Surrogate-model predictions for known or invented materials (not calculations).

Calculations on the N_O defect in GaO3Sc (space group No. 167) (Δμ at the growth limit of lowest defect ΔH_f) with ML-r2SCAN with HSE06 band edges (remark: further charges may be stable) yield a formation energy with Fermi level in mid gap of 2.25 eV.
With ML-r2SCAN with HSE06 band edges, we obtain for Ru on Nb's site in Li4Ta3NbO12 (space group R3) (in the growth that favours it most) (remark: further charges may be stable) a formation energy with Fermi level in mid gap of -0.04 eV.
With an ML model of the study of a defect (r2SCAN, against HSE06's band edges), we obtain for the H_i defect in AlGa3In2O9 (space group No. 2) (remark: further charges may be stable) a defect's formation energy in mid-gap, under the growth that favours it of -0.08 eV.
Calculations on the Na_i defect in As2Te3 (space group No. 12) with an ML model of the study of a defect (r2SCAN+rVV10, against HSE06's band edges) (remark: further charges may be stable) yield a defect's formation energy in mid-gap, under the growth that favours it of 0.96 eV.
Calculations on Sb on Sn's site in Nb6Fe2Sn3Te3Ru4 (space group P1) with an ML model of the study of a defect (r2SCAN, against HSE06's band edges) (remark: further charges may be stable) yield a defect's formation energy in mid-gap, under the growth that favours it of -0.01 eV.
Calculations on Sn on Er's site in ErPO4 (space group I41/amd) (in the growth that favours it most) with ML-r2SCAN with HSE06 band edges (remark: further charges may be stable) yield a formation energy with Fermi level in mid gap of 0.85 eV.
With ML-r2SCAN with HSE06 band edges, we obtain for the Li_Ca defect in Ca4N4Si (space group No. 14) (Δμ at the growth limit of lowest defect ΔH_f) (remark: further charges may be stable) a formation energy with Fermi level in mid gap of 1.27 eV.
Calculations on F on Se's site in Sb4Te3Rh4Se (space group P1) (in the growth that favours it most) with ML-r2SCAN with HSE06 band edges (remark: further charges may be stable) yield a formation energy with Fermi level in mid gap of 1.51 eV.
With ML-r2SCAN with HSE06 band edges, we obtain for Sb on Ge's site in Mg2GeO4 (space group Pnma) (in the growth that favours it most) (remark: further charges may be stable) a formation energy with Fermi level in mid gap of 1.13 eV.
With ML-r2SCAN+rVV10 with HSE06 band edges, we obtain for the Sb_Al defect in Al2LiPS2 (space group No. 36) (Δμ at the growth limit of lowest defect ΔH_f) (remark: further charges may be stable) a formation energy with Fermi level in mid gap of 1.66 eV.
With ML-r2SCAN with HSE06 band edges, we obtain for the N_O defect in AlO4Ta (space group No. 109) (Δμ at the growth limit of lowest defect ΔH_f) (remark: further charges may be stable) a formation energy with Fermi level in mid gap of 1.98 eV.
With an ML model of the study of a defect (r2SCAN, against HSE06's band edges), we obtain for V on In's site in In7AlP8 (space group F-43m) (remark: further charges may be stable) a defect's formation energy in mid-gap, under the growth that favours it of 1.44 eV.
Calculations on Rb on Se's site in Rb3Ce2BiSe6 (space group C2/m) (in the growth that favours it most) with ML-r2SCAN+rVV10 with HSE06 band edges (remark: further charges may be stable) yield a formation energy with Fermi level in mid gap of 2.78 eV.
Calculations on the H_i defect in AgCuHgS4Sn (space group No. 82) with an ML model of the study of a defect (r2SCAN, against HSE06's band edges) (remark: further charges may be stable) yield a defect's formation energy in mid-gap, under the growth that favours it of 0.91 eV.
With ML-r2SCAN with HSE06 band edges, we obtain for Al on Zn's site in ZnSiAsP (space group Cc) (in the growth that favours it most) (remark: further charges may be stable) a formation energy with Fermi level in mid gap of 0.35 eV.
Calculations on interstitial O in Na2CdGeO4 (space group I-42m) (in the growth that favours it most) with ML-r2SCAN with HSE06 band edges (remark: further charges may be stable) yield a formation energy with Fermi level in mid gap of 2.42 eV.
Calculations on the N_Se defect in Se4SrTb2 (space group No. 62) (Δμ at the growth limit of lowest defect ΔH_f) with ML-r2SCAN with HSE06 band edges (remark: further charges may be stable) yield a formation energy with Fermi level in mid gap of 1.48 eV.
Calculations on the Li_Ca defect in Ca4Sb2Te (space group No. 122) with an ML model of the study of a defect (r2SCAN+rVV10, against HSE06's band edges, with one trapped carrier's self-interaction removed) (remark: further charges may be stable) yield a defect's formation energy in mid-gap, under the growth that favours it of 0.12 eV.
Calculations on the Zn_Sb defect in O4PSb (space group No. 11) (Δμ at the growth limit of lowest defect ΔH_f) with ML-r2SCAN+rVV10 with HSE06 band edges (remark: further charges may be stable) yield a formation energy with Fermi level in mid gap of 0.63 eV.
Calculations on the Li_Ca defect in Ca4Nb2O9 (space group No. 14) (Δμ at the growth limit of lowest defect ΔH_f) with ML-r2SCAN with HSE06 band edges (remark: further charges may be stable) yield a formation energy with Fermi level in mid gap of 0.28 eV.
Calculations on the Si_P defect in P2Sr (space group No. 14) (Δμ at the growth limit of lowest defect ΔH_f) with ML-r2SCAN with HSE06 band edges (remark: further charges may be stable) yield a formation energy with Fermi level in mid gap of 1.53 eV.
With an ML model of the study of a defect (r2SCAN+rVV10, against HSE06's band edges), we obtain for the Al_B defect in BN (space group No. 194) (remark: further charges may be stable) a defect's formation energy in mid-gap, under the growth that favours it of 3.17 eV.
Calculations on the Cl_i defect in CdCu2GeS3Se (space group No. 8) with an ML model of the study of a defect (r2SCAN, against HSE06's band edges) (remark: further charges may be stable) yield a defect's formation energy in mid-gap, under the growth that favours it of 3.08 eV.
Calculations on the S_i defect in Ba2CrS4 (space group No. 11) (Δμ at the growth limit of lowest defect ΔH_f) with ML-r2SCAN+rVV10 with HSE06 band edges (remark: further charges may be stable) yield a formation energy with Fermi level in mid gap of 0.81 eV.